Approximate values from a learned model for materials that may not exist (not first-principles results)

When Al3Ga3Ni4Pt2 [#156] is calculated with ML-r2SCAN+rVV10, the bulk modulus is 175 GPa. When As21H14BrFO2S [P-1] is calculated with ML-r2SCAN+rVV10, the predicted band gap Eg is 1.18 eV. We ran ML-r²SCAN on glassy Hf0.52Ba0.37Zr0.11O1.63 (remark: a learned potential made the glass) and found that its static dielectric constant is 16.3. When glassy Sb73Te27 is calculated with ML-r2SCAN+rVV10 (remark: a learned potential made the glass), the density ρ is 6.10 g/cc. We ran ML-HSE06 with spin–orbit coupling on the InAs/In0.3125Al0.375Ga0.3125As0.6875Sb0.3125 interface (substrate: InAs(001)) (remark: this method failed a lab check) and found that its valence band offset (first layer relative to the second layer) is -0.20 eV. We ran ML-r2SCAN with HSE06's shift on glassy Si20Sn55Te25 (remark: a learned potential made the glass; this method failed a lab check) and found that its predicted optical band gap Eg from the Tauc plot is 0.27 eV. When Na3La4AgSe2S6 [#2] is calculated with ML-r²SCAN, the predicted band gap Eg is 2.22 eV. When CeB [Cmcm] is calculated with ML-r2SCAN, from the Fermi surface, the ⟨ωp⟩ is 3.40 eV. When the (101) Ti4Fe surface [#87] is calculated with ML-r²SCAN, the E_surf is 2.08 J/m^2. We ran ML-r2SCAN with HSE06's shift on glassy Nb0.44Al0.28Ti0.28O2.08 (remark: a learned potential made the glass; this method failed a lab check) and found that its predicted optical band gap Eg from the Tauc plot is 4.19 eV. When the (120) Li2MnSnS4 surface [#33] (from the bulk band edges) is calculated with ML-r²SCAN, the E_vac − E_VBM is 6.05 eV. We ran ML-r2SCAN+U on Ca2GeMoO6 [#164] and found that its bulk modulus is 171 GPa. When glassy Ge20S10Se56Te14 is calculated with ML-r2SCAN+rVV10 (remark: a learned potential made the glass), the ΔEf is -0.11 eV per atom. When the ZnSe(001)/ScIr interface is calculated with ML-r2SCAN with HSE06 band edges (remark: this method failed a lab check), the electron injection barrier is 0.85 eV. When Rb2AgTaS4 [#70] is calculated with ML-DD-r2SCANH with spin-orbit coupling, the predicted band gap Eg is 4.45 eV. We ran ML-r2SCANh on YTaTl2Br2O12 [#2] and found that its E_f is -1.22 eV per atom. When MgHgCd2Se4 [I-42m] is calculated with ML-r2SCAN+rVV10, the direction-averaged coefficient of linear thermal expansion (CLTE) at 300 K is 3.8 ppm/K. We ran ML-r2SCAN+rVV10 on Sr2Ca2Be3(SeO4)F12 [#81] and found that its rigidity modulus is 33.4 GPa. We ran ML-r2SCAN with HSE06 band edges on the β-Ga2O3(001)/MoNi4 interface (remark: this method failed a lab check) and found that its electron injection barrier is 0.76 eV. When glassy As28Sb13Se59 is calculated with ML-r2SCAN+D3 (remark: a learned potential made the glass), the formation energy E_f is -0.06 eV per atom. When a nitrogen substitutional on oxygen in SbPO4 [#2] is calculated with ML-HSE06 (remark: further charges may be stable), the (0/1-) defect level above the top of the valence band is 1.10 eV. We ran ML-r²SCAN on Ca9La3Cu4Pt8 [#156] (remark: without LO-TO splitting) and found that its highest optical phonon frequency at Γ is 222 cm⁻¹. When the CrB4(101)/cubic ZrO2(111) interface is calculated with ML-r2SCAN+rVV10 with HSE06 band edges (remark: this method failed a lab check), the electron injection barrier is 1.32 eV. We ran ML-r²SCAN on the (100) NaCdSbS3 surface [#15] and found that its E_vac − E_VBM is 5.37 eV. We ran ML-r²SCAN on CsTaV2O8 [I4/mmm] and found that its E_f is -2.75 eV per atom. We ran ML-r²SCAN on RbNaLiTlF6 [#14] and found that its rigidity modulus is 17.2 GPa. When CoHgSe2 [#115] is calculated with ML-r²SCAN, the E_f is -0.26 eV per atom. When Sn3N4 [#159] is calculated with ML-r²SCAN, the total (electronic + ionic) dielectric constant is 12.0. When glassy As17S26Se57 is calculated with ML-r2SCAN+D3 (remark: a learned potential made the glass), the formation energy E_f is 0.05 eV per atom. We ran ML-HSE06 on Cs2GaAs2 [#14] and found that its predicted band gap Eg is 1.70 eV. When (La,B)Ox-inserted amorphous SiO2/HfO2 (inserted cations: 75% La, 25% B) is calculated with ML-r²SCAN (remark: a learned potential made the glass; this method failed a lab check; the HfO2 is largely crystalline), the shift in threshold voltage is -0.548 V.